Estimates, from a fitted model

For each compound: ML-estimated room-temperature thermal conductivity [W/(m K)]; ML-estimated Debye temperature θ_D [K]; ML-estimated modulus of elasticity [GPa]
CsYMo2O8 2.36 260 52
CaCd2N2 7.2 380 147
PS₂Tl 1.13 160 23.7
AsCd₃NaSb₂Sr 1.08 200 46.8
Ce₃Ni₃P₄ 3.60 340 153
BrMoO₄Yb 2.86 270 75
GaNdSe₂ 1.12 230 71
CsFeTeCl8 0.71 160 19.6
NiGe3P4 8.5 440 127
Hf0.75W0.25Te5 4.18 140 35.1
Be0.14Zn0.86Se 4.69 280 81
calcium hafnium sulfide (CaHfS₃) 1.82 310 95
Eu₀.₂O₀.₉₆Pr₀.₈ 7.3 340 155
BeGeMoAs4 5.3 330 105
S₃Sm₂Tl 1.23 210 65
Zn₀.₈₆Ba₀.₁₄Se (F4̄3m) 1.65 250 66
trifluorophosphine (PF₃) 1.72 160 9.2
Ca₃.₁Tb₀.₉Bi₃ 1.19 190 61
Ga₂Ge₃O₁₂Zn₃ 4.26 520 183
Co₂NV 10.2 480 265
H₈Na₃O₇Y 1.91 410 43.4
LiY₀.₄₄Lu₀.₅₆F₄ 4.15 380 95
As₂Cr₂Cs 3.62 220 52
Ge₂Hg₃S₈Tl₂ 0.474 160 35.2
CoBr (F-43m) 3.47 170 29.7
Ba₂CePt₀.₈₅La₀.₁₅O₆ 2.27 330 132
CdDyRbSe₃ 1.02 170 40.9
Sm₀.₅₂Er₀.₄₈B₆ 39.8 680 262
I₃Na₂Rb (Pnma) 0.78 140 16.9
CaNd₂O₄ 2.19 400 147
NiS₄Sc₂ 2.64 370 98
Cs₄K₂Se₃ 0.69 120 15.7